Surrogate-model predictions

Crystal & Method & Remark & W$_{sep}$ [J m⁻²] \\
\hline
La(111) on B-ended ReB2(0001) (rhenium diboride structure) & surrogate r2SCAN+rVV10 & this method has passed no lab check, and failed one on pairs that react & 3.51 \\
GeSb$_2$Te$_4$(0001)/MgPSe$_3$(0001) & surrogate r2SCAN+rVV10 & - & 0.22 \\
RbHoO$_2$(10$\bar{1}$4)/SrMoO$_4$(112) & surrogate r2SCAN+rVV10 & - & 0.86 \\
Fe(110)/CuMnAs(100) & surrogate r2SCAN+rVV10 & - & 3.45 \\
Hf(0001) on a Mg-terminated MgB$_2$(0001) substrate & surrogate r2SCAN+rVV10 & this method has passed no lab check, and failed one on pairs that react & 2.7 \\
Sc(0001) on a TiN(001) substrate & surrogate r2SCAN+rVV10 & this method has passed no lab check, and failed one on pairs that react & 2.58 \\
NbP(001)/TiRe(100) & surrogate r2SCAN+rVV10 & - & 4.93 \\
ThGe(100)/ZrOS(100) & surrogate r2SCAN+rVV10 & this method failed a lab check: work of separation & 1.41 \\
Ti$_2$InN(0001)/PdSi(101) & surrogate r2SCAN+rVV10 & - & 4.08 \\
Ti$_3$Se$_4$(11$\bar{2}$0)/Nb$_4$N$_5$(100) & surrogate r2SCAN+rVV10 & - & 1.18 \\
MgTi$_2$O$_5$(001)/RuP$_2$(010) & surrogate r2SCAN+rVV10 & - & 0.86 \\
I4/mcm Ta2B(211) on P63/mmc Ru(0001) & surrogate r2SCAN+rVV10 & - & 5.62 \\
Fm-3m TiN(100) on Fm-3m ZrO2(111) & surrogate r2SCAN+rVV10 & this method failed a lab check: work of separation & 1.55 \\
RuO$_2$(101)/SrMg$_2$As$_2$(10$\bar{1}$1) & surrogate r2SCAN+rVV10 & this method failed a lab check: work of separation & 1.24 \\
Nb$_3$B$_2$(100)/Ba$_5$Sb$_4$(100) & surrogate r2SCAN+rVV10 & this method failed a lab check: work of separation & 2.04 \\
TaTe$_4$(110)/TaNi$_2$(001) & surrogate r2SCAN+rVV10 & - & 2.12 \\
TiSi$_2$(010) [Fddd]/AlAsO$_4$(0001) & surrogate r2SCAN+rVV10 & this method failed a lab check: work of separation & 1.37 \\
Os(0001)/Zr$_5$Te$_6$(11$\bar{2}$0) & surrogate r2SCAN+rVV10 & - & 3.14 \\
TiC(100)/Cs$_2$GeF$_6$(110) & surrogate r2SCAN+rVV10 & this method failed a lab check: work of separation & 0.45 \\
Rh(100)/NaN$_3$(01$\bar{1}$2) & surrogate r2SCAN+rVV10 & this method failed a lab check: work of separation & 0.91 \\
VN(100)/MnTe(10$\bar{1}$0) & surrogate r2SCAN+rVV10 & this method failed a lab check: work of separation & 0.59 \\
Yb(111)/Pd$_3$Te$_2$(021) & surrogate r2SCAN+rVV10 & - & 2.58 \\
Hf$_5$Ge$_3$(10$\bar{1}$0)/LaGaO$_3$(001) & surrogate r2SCAN+rVV10 & this method failed a lab check: work of separation & 3.19 \\
Cmcm CaAg(001) on Fd-3m Ti2C(100) & surrogate r2SCAN+rVV10 & - & 1.81 \\
P6222 TaGe2(10-10) on Pbcn W2C(010) & surrogate r2SCAN+rVV10 & - & 4.25 \\
Ag(001) on a SrMoO$_4$(001) substrate & surrogate r2SCAN+rVV10 & this method failed a lab check: a work of adhesion's change between two substrates & 0.55 \\
cubic TaN(100)/YSi(010) & surrogate r2SCAN+rVV10 & - & 1.73 \\
ZrNi$_3$(0001)/Cu$_2$HgSiTe$_4$(110) & surrogate r2SCAN+rVV10 & this method failed a lab check: work of separation & 2.24 \\
P6/mmm MgB2(10-11) on Im-3m Mo(110) & surrogate r2SCAN+rVV10 & - & 4.24 \\
I41/amd Sn(100) on Ibam Ba2ZnBi2(011) & surrogate r2SCAN+rVV10 & this method failed a lab check: work of separation & 0.94 \\
Os(0001) on a LaInO$_3$(010) substrate & surrogate r2SCAN+rVV10 & this method failed a lab check: a work of adhesion's change between two substrates & 2.4 \\
R-3 La4Ti3O12(01-12) on R3m InSe(0001) & surrogate r2SCAN+rVV10 & - & 0.35 \\